According to ML-r2SCAN, the (021) surface of CoHf2O5 (Cmcm) has an ionization potential of 5.10 eV.